Provenance: each value below was estimated by a machine-learned model emulating the named method, and none was calculated or measured. Some random noise has been added.

Here the dopant segregation energy (best interface site relative to the semiconductor interior, negative if the interface is preferred) for interstitial Sc placed at the Pd3B-on-Si(001) interface (remark: an idealized interface) is given by surrogate r2SCAN as -3.31 eV.
The table lists the surrogate HSE06 neutral binding energy (referenced to the two isolated neutral defects, positive if pairing is favoured) for monolayer MoSe2 containing substitutional O on the Se site and the Si-on-Mo substitution as nearest neighbours as about 0.5 eV.
Q: What is the surrogate HSE06 total complex binding energy (summed formation energies of the neutral constituents minus that of the neutral cluster) for a single Ga3PV defect in silicon? A: about 5.6 eV.
The binding energy (drop in energy from two distant neutral defects to one neutral pair) obtained with surrogate HSE06 for Y occupying one Si site and Fe substituting for Ge on neighbouring sites in SiGe, ordered as zinc blende (the real alloy is random) is 2.05 eV.
Going by surrogate HSE06, the neutral complex binding energy for In on the Si sublattice immediately neighbouring the C interstitial in silicon should be 1.08 eV.
The table lists the surrogate HSE06 binding energy (separated minus paired, all defects neutral) for the Hf interstitial with the Si monovacancy as its nearest neighbour in SiGe, ordered as zinc blende (the real alloy is random) as 2.9 eV.
System: a pair of adjacent defects in β-Si3N4 comprising O on the N sublattice and the Sc-on-Si substitution; functional: surrogate HSE06; binding energy (separated minus paired, all defects neutral): 5.10 eV.
In this work, the work of separation (relaxed, with the impurity staying on whichever surface gives the lower energy) for the Bi(0001)/anti-CdI2-type Ta2C(01-12) interface after the addition of N at 0.75 monolayer coverage (remark: not checked against measurements) at the surrogate r2SCAN level is about 0.61 J/m2.
[surrogate r2SCAN+rVV10] The relaxed separation work (lower of the values for leaving the impurity on the film or on the substrate) for Tl(0001) on O-ended delafossite-type PtCoO2(0001) with Zr impurities at 9.0e14 cm⁻² where the two meet (remark: this method has passed no lab check, and failed one on pairs that react) is about 0.7 J/m².
The surrogate r2SCAN value of the interfacial segregation energy (energy at the preferred interface site, taking the semiconductor interior as zero) for an interstitial Mo atom at the junction of Mg and SiGe(110) (remark: an idealized interface) is -1.3 eV.
In the case of the vanadium-on-Si substitution as a nearest neighbour of a single Ga atom replacing Si in ZrSiO4 (I41/amd), the binding energy (cost of moving the two defects far apart, all species neutral) from surrogate HSE06 is 5.0 eV.
Going by surrogate r2SCAN, the interface segregation energy (lowest-energy interface site minus semiconductor bulk site) for an extra Cu atom between lattice sites at the buried interface of HfIr3-covered SiGe(110) (remark: an idealized interface) should be -1.54 eV.
For N occupying one Si site at the Pt7Cu (relaxed from COD 9017665)/Si(110) interface (remark: an idealized interface), the bulk-to-interface segregation energy expected from surrogate r2SCAN is -3.23 eV.
Next is the Hf_i defect captured by an empty Si lattice site in Si (Fd-3m), where surrogate HSE06 puts the neutral-pair binding energy at 3.34 eV.
If surrogate HSE06 is used for an interstitial Na atom directly beside N on a host lattice site in Si, the resulting defect binding energy (pair and separate parts all uncharged, positive means bound) is about 1.7 eV.
